Neural-network predictions for possibly hypothetical materials (not calculations)

Q: What does ML-DFT (r2SCAN) give for Sr$_{9}$Cr$_{5}$O$_{18}$ (Cmc2$_{1}$)?
A: The electronic dielectric permittivity ε$_{el}$ (r2SCAN meta-GGA) is 4.93.